## C21H14BrPbN2 (P-1)
ML-r2SCAN+rVV10 results
cohesive energy (E_coh): 5.38 eV atom⁻¹

## Zr3Sc4Te8Ir8Rh7 (R3m)
ML-r2SCAN results
cohesive energy (E_coh): 5.73 eV atom⁻¹

## Sc2MoGeC (Cmcm)
ML-r2SCAN results
cohesive energy (E_coh): 5.71 eV atom⁻¹

## Ta3VMo2Se6 (P-4m2)
ML-r2SCAN results
cohesive energy (E_coh): 5.34 eV atom⁻¹

## trigonal YTiSbO₆ (P3̄1c)
ML-r2SCAN+rVV10 results
cohesive energy (E_coh): 6.18 eV atom⁻¹

## monoclinic BiAs₃S₆ (P2₁/m)
ML-r2SCAN+rVV10 results
cohesive energy (E_coh): 3.24 eV atom⁻¹

## K2CuSnO4 (I-4)
ML-r2SCAN results
cohesive energy (E_coh): 4.00 eV atom⁻¹

## CrPtP2 (Pmc21)
ML-r2SCAN results
cohesive energy (E_coh): 4.46 eV atom⁻¹